Output of a DFT surrogate for known or invented materials (not calculations):

When amorphous Ge34S66 is calculated with ML-r2SCAN+D3 (remark: a learned potential made the glass), the formation energy is -0.3 eV/atom.
We ran ML-HSE on Sc2MgSO6 [P1] and found that its electronic permittivity is 3.6.
We ran ML-r2SCAN+rVV10 with HSE06 band edges on I4/mcm Nb5Si3(110) on P63mc AlN(11-20) (remark: this method failed a lab check) and found that its electron barrier is 2.6 eV.
When the Ba0.5Pb0.5SnO3–Ba0.5Sr0.5ZrO3 heterointerface, (001) orientation, at the in-plane lattice constant of BaSnO3 is calculated with an ML model of a dielectric-dependent hybrid+SOC (remark: this method failed a lab check), the electron barrier from the first layer into the second is 2.3 eV.
We ran ML-r2SCAN+rVV10 with HSE06 band edges on Gd2BiO2 (001) (I4/mmm)/HoNiSb (100) (F-43m) (remark: this method failed a lab check; 4f levels left out) and found that its electron barrier is 0.2 eV.
We ran ML-r²SCAN on GaInZr3Sm3 [Pm-3] and found that its plasma frequency is 2.8 eV.
When Mg4Ni5Be [P4/mmm] is calculated with ML-r²SCAN, the bulk modulus is 113 GPa.
When Zr2Si (001) (I4/mcm) on AlP (110) (F-43m) is calculated with ML-r2SCAN+rVV10 (remark: this method failed a lab check), the work of separation is 2.7 J/m².
We ran ML-r²SCAN on the (111) surface plane of Al13Mg7 [P2] and found that its work function is 3.9 eV.
When PbCo2F6 [P-31m] is calculated with ML-r2SCAN+U (remark: without LO-TO splitting), the highest zone-center phonon frequency is 429 cm⁻¹.
When Ni2AuAl2 [P4/mbm] is calculated with ML-r²SCAN, the shear modulus is 64 GPa.
When a native S interstitial in Mn3OS2 [Cc] (at the chemical potential limit most favorable to the defect) is calculated with ML-r2SCAN with HSE06 band edges (remark: further charges may be stable), the formation energy with Fermi level in mid gap is 1.7 eV.
When the HfO2 (100) (P42/nmc)/SnO2 (110) (P42/mnm) heterojunction is calculated with ML-r2SCAN+rVV10 with HSE06 band edges, the valence offset (film less substrate) is 0.1 eV.
When Ba4OCl6 [P63mc] is calculated with ML-r2SCAN+rVV10 (remark: without LO-TO splitting), the highest zone-center phonon frequency is 351 cm⁻¹.
When Cu3AlMgTe2Se3 [Cmm2] is calculated with ML-DD-RSH-CAM with spin-orbit coupling, the estimated band gap is 0.9 eV.
We ran ML-r2SCAN with HSE06 band edges on Ga on Al's site in AlIrSe3 [R3m] (in the growth that favours it most) (remark: further charges may be stable) and found that its formation energy with Fermi level in mid gap is 0.0 eV.
When a neutral vacant Ru site in Ru2BaAs2 [I4/mmm] (Ru-rich) is calculated with ML-r²SCAN, the formation energy is 1.1 eV.
We ran ML-r²SCAN on Fe2BaGeSe6 [P32] and found that its electronic permittivity by r2SCAN is 8.
We ran ML-r²SCAN on Sr3In on amorphous ZrO2 (remark: a learned potential made the glass) and found that its unrelaxed work of separation is 2.9 J/m².
When amorphous Sb33Te41Se26 is calculated with ML-r2SCAN with HSE06's shift (remark: a learned potential made the glass; this method failed a lab check), the estimated Tauc gap is 0.8 eV.
We ran ML-RPBE on the (201) surface of MnFeRhSi [P42/mmc] and found that its adsorption energy of CO by RPBE is -1.6 eV.
When a Li dopant on a Ca site in MgCa5Te6 [C2/m] is calculated with ML-HSE (remark: further charges may be stable), the transition level above valence band (+1/0) is 0.0 eV.
We ran ML-r2SCAN+rVV10 on amorphous Ge39As6Se55 (remark: a learned potential made the glass) and found that its Young's modulus is 23 GPa.
We ran ML-r2SCAN with HSE06's shift on amorphous Ge35Si21Se44 (remark: a learned potential made the glass; this method failed a lab check) and found that its estimated Tauc gap is 1.0 eV.
We ran ML-r²SCAN on Al5GaTi2 [Pbam] and found that its formation energy is -0.4 eV per atom.
When Hg10CdTe3S8 [P-1] is calculated with ML-r2SCAN+rVV10, the mean lattice thermal conductivity with one isotope of each element at 300 K by the Boltzmann equation in r2SCAN is 0.30 W/(m K).
We ran ML-r2SCAN+U on PuCaCsCl6 [P-31c] and found that its formation energy is -2.5 eV per atom.
We ran ML-r2SCAN+rVV10 on Cs6Y8Sc4O21 [P-31m] and found that its hole mass is 2.6 m_e.
When Bi20Sn8Sc2Se7 [P-1] is calculated with ML-r²SCAN, the bulk modulus is 29 GPa.
We ran ML-r2SCAN+rVV10 on Al3Sc (111) in contact with B-terminated HfB2 (0001) (remark: this method failed a lab check) and found that its work of separation is 3.9 J/m².
When amorphous Ge20Sn12Se46Te22 is calculated with ML-r2SCAN with HSE06's shift (remark: a learned potential made the glass; this method failed a lab check), the estimated Tauc gap is 0.9 eV.
When InAgSe2 [I-42d] is calculated with ML-r²SCAN (remark: without LO-TO splitting), the highest zone-center phonon frequency is 208 cm⁻¹.